Surrogate-model predictions

surrogate HSE06 predicts that a chlorine–beryllium defect pair (Cl_C–Beᵢ) in 4H-carborundum (space group P6₃mc) (remark: shallow levels aren't counted) has a transition level above valence band (+5/+3) of 0.43 eV.
ML-estimated HSE06 predicts that a cadmium–gallium defect pair (Cd_Zr–Ga_O) in ordered Hf₀.₅Zr₀.₅O₂ (space group Pc) (compositionally ordered alloy) (remark: shallow levels aren't counted) has a transition level above valence band (-2/-3) of 3.69 eV.
estimated HSE06 predicts that an arsenic–sodium defect pair (As_Ti–Na_Ti) in tetragonal strontium titanium oxide (remark: shallow levels aren't counted) has a transition level above valence band (-2/-4) of 3.12 eV.
ML-predicted HSE06 gives an arsenic–potassium defect pair (As_O–Kᵢ) in baddeleyite-type hafnium dioxide (remark: shallow levels aren't counted) a transition level above valence band (+6/+4) of 1.48 eV.